## calcium pyroniobate (Ca₂Nb₂O₇) (Cmc2₁, orthorhombic), Ca vacancy hopping, ion charge: 2, path: the easiest
ML-r2SCAN on a learned potential's paths results
migration energy: 1.98 eV

## yttrium manganate (YMnO₃) (P2₁/c, monoclinic), O vacancy hopping, ion charge: -2, path: the easiest
ML-r2SCAN+U on a learned potential's paths results
migration energy: 0.69 eV